These calculated values have been blurred a little, so none is exact

| Formula | Case | Method | Pair binding energy (Sn_Hf(0) + W_Hf(+2) → Sn_Hf–W_Hf(+2)) [eV] |
|---|---|---|---|
| monoclinic HfO2 | Sn on Hf's site next to W on Hf's site | approximate HSE06 | 0.57 |